Estimates, from a fitted model

# ML-estimated elastic constant c13 [GPa]; ML-estimated highest zone-center phonon frequency [cm⁻¹]; ML-estimated formation enthalpy [eV/atom]; ML-estimated average volume per atom [Å³]
Mg0.97Ni0.03H2O2 (P-3m1, trigonal) = 9.4, 4100, -1.9, 8.11
Be2SnO4 (R-3, rhombohedral) = 122, 960, -2.6, 9.50
lithium aluminum disulfide (I4/mcm, tetragonal) = 39.3, 480, -1.5, 19.48
YB2Ir2C = 174, 1200, -0.59, 12.44
Tb0.4Yb0.6 = 22.1, 130, -0.04, 38.6
RbAgP2C2 = 5.7, 1700, 0.28, 27.9
CsO1.77S0.1 = 11.3, 1200, -1.2, 23.3
MnCd2Br8 = 12.3, 220, -1.0, 29.5
Y3Te2As3O16 = 68, 880, -2.3, 13.61
NdNi2B2Sb = 104, 670, -0.59, 14.07
HfCu0.0475Ag0.0025Se2 (P-3m1, trigonal) = 10.0, 230, -1.4, 24.7
NiCl0.04F1.96 = 86, 530, -2.2, 11.25
InAsS4 = 22.3, 420, -0.35, 24.7
Nd2Au5I21 = 10.3, 190, -0.50, 39.5
InSbSe4 = 19.6, 250, -0.35, 26.5
K4Ge2Au6.25Cu0.75 = 23.8, 240, -0.31, 25.6
SrRb0.48N0.52 = 2.94, 330, -0.47, 39.4
F2 = 2.73, 1100, -0.22, 15.15
LuNbS4 = 38.2, 410, -1.5, 21.5
Sr3Ge2O7 = 55, 820, -2.8, 15.41
Ba3AgBr3F4 = 33.3, 310, -3.1, 23.6